Machine-learning estimates, not calculations

[estimated HSE06] monoclinic HfO2 [P21/c], one Sc atom in place of a host Hf atom next to an interstitial N atom (remark: shallow levels aren't counted): transition level above valence band (+2/+1) = 1.41 eV